Crystal  Symmetry  Case  Theory  Result
tetragonal CaLa3Ga12Co2  I4/mmm, #139  -  ML-DFT (r2SCAN)  interband ε2 (0.75 eV) 40.2
tetragonal Mg3Ru2RhGa3  P4/mmm, #123  -  ML-DFT (r2SCAN)  Poisson ratio 0.271
monoclinic Y2Cu7Ga3  P2/m, #10  -  ML-DFT (r2SCAN)  interband ε2 (1 eV) 30.2
cubic YbAg4Cd  F-43m, #216  -  ML-DFT (r2SCAN)  Young's modulus 75 GPa
monoclinic Ag5Zn2Ga4  C2/m, #12  -  ML-DFT (r2SCAN)  elastic constant (C13) 62 GPa
SrCa10Mg2  Fmmm  -  ML-DFT (r2SCAN)  interband ε2 (3 eV) 2.02
monoclinic CsY(CO3)2  C2/c, #15  temperature: 300 K  ML-DFT (r2SCAN)  lattice thermal diffusivity 0.68 mm²/s
monoclinic ordered Ba0.2Ca0.8Se  C2/m, #12  -  ML-r2SCAN+rVV10 shifted to the HSE06 gap  onset of direct absorption at 10 per μm 3.79 eV
Li3NbO4  Pmn21  -  ML-DFT (r2SCAN)  zero point energy 75 meV/atom
orthorhombic K2BaCu(BiO2)6  Fmmm, #69  -  ML-DFT (r2SCAN)  bulk over shear modulus 2.11
tetragonal Zr5Fe4Ge  P4/mmm, #123  -  ML-DFT (r2SCAN)  cohesive energy 5.27 eV/atom
hexagonal WAuZn  P-62m, #189  -  ML-DFT (r2SCAN)  rms Fermi velocity 5.20 ×10⁵ m/s